Crystal & Space group & Method & Elastic constant C$_{11}$ [GPa] \\
\hline
O12 Ta4 W1 & C2/c, #15 & ML-r²SCAN+U & 348 \\
Cu6 S8 Sn1 W2 & P$\bar{4}$m2, #115 & ML-DFT-r2SCAN & 90 \\
Ga1 O3 P1 S1 & P1, #1 & ML-DFT-r2SCAN & 58 \\
Al3 In1 O12 Sr3 Te1 & P$\bar{1}$, #2 & ML-r²SCAN+rVV10 & 208 \\
Be24 Mo1 Nb6 W1 & P2$_1$/m, #11 & ML-DFT-r2SCAN & 348 \\
Fe1 Nb6 Si1 & Pm$\bar{3}$, #200 & ML-DFT-r2SCAN & 330 \\
Ca2 Rh1 Ti6 & Cmmm, #65 & ML-DFT-r2SCAN & 110 \\
B1 Te1 V2 & Cmcm, #63 & ML-DFT-r2SCAN & 177 \\
Pd1 Ti1 Y1 & P4/nmm, #129 & ML-DFT-r2SCAN & 131 \\
Sc4Ag5Pt5Pb2 & Cmme & ML-DFT-r2SCAN & 170 \\
Nb2 Sn1 V1 & Ama2, #40 & ML-DFT-r2SCAN & 254 \\
Cd8 Ce8 Se21 Te3 Tl8 & P$\bar{1}$, #2 & ML-r²SCAN+rVV10 & 59 \\
CaPd2Ga5 & Immm & ML-DFT-r2SCAN & 121 \\
dibismuth tetroxide & C2/m, #12 & ML-r²SCAN+U & 147 \\
Co2 O8 Si3 & I4$_1$/a, #88 & ML-r²SCAN+U and PBEsol+U & 216 \\
Ca1 Er2 O4 & Pnma, #62 & ML-DFT-r2SCAN & 227 \\
Ba2 Mo1 O6 Zr1 & I4/mmm, #139 & ML-r²SCAN+U & 310 \\
Ag2As2Se3S & C2 & ML-r²SCAN+rVV10 & 52 \\
Bi6 O3 Se1 Y2 & P2, #3 & ML-r²SCAN+rVV10 & 79 \\
Ag1 Be2 S4 Sc1 & Cm, #8 & ML-r²SCAN+rVV10 & 131 \\
Cs2 Nb20 O30 Rb3 & P4/nmm, #129 & ML-DFT-r2SCAN & 337 \\
Ag2 Ba1 Ir2 & I4/mmm, #139 & ML-DFT-r2SCAN & 159 \\
S1 Sc4 Se2 Sn1 & Imm2, #44 & ML-DFT-r2SCAN & 144 \\
La1 Si1 Ta1 & P4/nmm, #129 & ML-DFT-r2SCAN & 148 \\